Within ML-HSE06, a Ho substitutional on Ca (HoCa) in CaBr2·6H2O (P321) (remark: further charges may be stable; 4f levels left out) is found to have a (1+/0) defect level above the top of the valence band of 5.4 eV.
Ti2Zr2Mg (P4/mbm) was studied in ML-r2SCAN, where its estimated E_gap equals 0.0 eV.
Within ML-r2SCAN, TaRu on SiGe(110) is found to have a γ_int of 0.1 J m-2.
the (100) Os8Ti5As3 surface (Pm-3m) was studied in ML-r2SCAN+rVV10, where its work function Φ equals 4.4 eV.
Within ML-r2SCAN with HSE06 band edges, Ni on Nb's site in KNa3Nb8O22 (P21/c) (in the growth that favours it most) (remark: further charges may be stable) is found to have a formation energy (E_F = E_g/2) of 2.1 eV.
Mo2N on GaAs(001) was studied in ML-r2SCAN with HSE06 band edges (remark: this method failed a lab check), where its n-SBH equals 0.7 eV.
Ca2Y4Ag2S9 (P21/m) was studied in ML-r2SCAN+rVV10, where its effective mass of holes equals 0.9 mₑ.
Within ML-r2SCAN with HSE06 band edges, a vacant S site (VS) in ZnTl2Na2SiS9 (P-4m2) (growth conditions giving the lowest defect formation energy) (remark: further charges may be stable) is found to have a formation energy (E_F = E_g/2) of 0.4 eV.
Within ML-r2SCAN+rVV10, a-C-H (35 at.% H, balance C, ρ = 1.693 g/cm³) (remark: a learned potential made the glass) is found to have an energy of formation of 0.2 eV per atom.
VGd2LiO6 (P-1) (T/K = 300) was studied in ML-r2SCAN, where its isotopically pure κ_ph equals 4 W/m·K.
a-Ni0.56Ga0.05B0.23N0.16 was studied in ML-r2SCAN (remark: a learned potential made the glass; the modulus is about 15% above a fully relaxed glass's), where its modulus of elasticity equals 144 GPa.
the Sn-terminated SrSnO3 (010) (orthorhombic perovskite type)/CuPd (110) interface was studied in ML-r2SCAN+rVV10 (remark: this method failed a lab check), where its W_sep equals 1.7 J m-2.
Within an ML model of a dielectric-dependent hybrid + SOC, the junction between LaxBi1−xScO3 (x = 0.5) and KxAg1−xTaO3 (x = 0.5), (001) orientation, at the in-plane lattice constant of Ca0.5Pb0.5Zr0.75Ti0.25O3 (remark: this method failed a lab check) is found to have a ΔE_c (second layer relative to the first layer) of -0.9 eV.
a VAu2 contact on ZnO (10-10) was studied in ML-r2SCAN with HSE06 band edges (remark: this method failed a lab check), where its n-SBH equals -0.1 eV.
Within ML-r2SCAN, RhAgSe2 (C2/m) (temperature: 300) is found to have a mean κ_lat at 300 K with no phonon–isotope scattering (r2SCAN phonon BTE) of 4 W/m·K.
Cd3AsCl2Br (Pm) was studied in ML-r2SCAN+rVV10, where its conduction-band effective mass equals 0.22 mₑ.
Within ML-r2SCAN on a learned potential's paths, Au migration by the vacancy mechanism in ZnAu2SiO4 (Amm2) (charge: 2, path: the easiest) is found to have an E_m of 0.8 eV.
Within ML-r2SCAN+rVV10, amorphous Hf68Ti23N9 oxide (remark: a learned potential made the glass) is found to have a modulus of elasticity of 140 GPa.
the amorphous SiO2–Mo3Ru interface was studied in ML-r2SCAN (remark: a learned potential made the glass), where its unrelaxed work of separation equals 1.6 J m-2.
FrNa2AsO4 (I-42m) was studied in ML-HSE06, where its estimated E_gap equals 5.0 eV.
Ir2La3 (R-3) was studied in ML-r2SCAN, where its modulus of rigidity (G) equals 16 GPa.
Within ML-r2SCAN+rVV10 with HSE06 band edges, hexagonal ZnS (10-10) [4H polytype]/rhombohedral RbSmO2 (0001) (remark: 4f levels left out) is found to have a ΔE_v (film relative to the substrate) of -2.7 eV.
a-Ga0.26Ge0.31Se0.43 was studied in ML-r2SCAN+rVV10 (remark: a learned potential made the glass), where its modulus of elasticity equals 49 GPa.
Within ML-r2SCAN+rVV10 with HSE06 band edges, 1L GaSe/Os (10-10) (remark: this method failed a lab check) is found to have an n-SBH of 1.0 eV.